Estimates from a network trained on simulations (not first-principles results):

Calculations on B<sub>2</sub>Bi<sub>2</sub>CaO<sub>7</sub> (Pnma) with ML-r2SCAN+rVV10 yield an electron band mass of 0.85 m_0. With ML-r²SCAN, we obtain for Ag<sub>15</sub>F<sub>24</sub>FrK<sub>3</sub>Rb<sub>5</sub> (Cc) an electron band mass of 0.70 m_0. With ML-HSE06 + spin-orbit coupling, we obtain for As<sub>8</sub>S<sub>8</sub>Si<sub>7</sub>Ti (P1) an electron band mass of 1.29 m_0. Calculations on CaFeKO<sub>8</sub>P<sub>2</sub> (P2<sub>1</sub>/c) with ML-r2SCAN+U yield an electron band mass of 43 m_0. Calculations on the rubidium copper plutonium sulfide Rb<sub>2</sub>Cu<sub>2</sub>PuS<sub>4</sub> (C2/m) with ML-r²SCAN yield an electron band mass of 9.0 m_0. Calculations on Ni(BrO3)2 (C2/m) with ML-r2SCAN+U yield an electron band mass of 3.1 m_0. Calculations on ClFRb (I4/mmm) with ML-r²SCAN yield an electron band mass of 1.99 m_0. With ML-r²SCAN, we obtain for LiAlF<sub>4</sub>·H<sub>2</sub>O (Pnna) an electron band mass of 0.59 m_0. With ML-r²SCAN, we obtain for Ba3Tl2Pb2O6 (I41/a) an electron band mass of 0.67 m_0. With ML-r2SCAN+rVV10, we obtain for the barium hafnium chloride BaHfCl<sub>6</sub> (P-3c1) an electron band mass of 4.0 m_0. With ML-r2SCAN+rVV10, we obtain for the sodium lithium gadolinium bromide Na<sub>2</sub>LiGdBr<sub>6</sub> (R3) an electron band mass of 41 m_0. Calculations on BiS<sub>2</sub>SbSe (Pnma) with ML-r²SCAN yield an electron band mass of 0.33 m_0. Calculations on the holmium lutetium fluoride HoLuF<sub>6</sub> (Fm-3m) with ML-r²SCAN yield an electron band mass of 0.58 m_0. Calculations on the neodymium cadmium phosphide NdCd<sub>3</sub>P<sub>3</sub> (P6<sub>3</sub>/mmc) with ML-r²SCAN yield an electron band mass of 0.56 m_0. With ML-r²SCAN, we obtain for As<sub>4</sub>Cu<sub>2</sub>O<sub>16</sub>Zn<sub>3</sub> (P1) an electron band mass of 11.2 m_0. Calculations on Sn4H20MnN4Te2 (C2/c) with ML-r2SCAN+rVV10 yield an electron band mass of 0.86 m_0.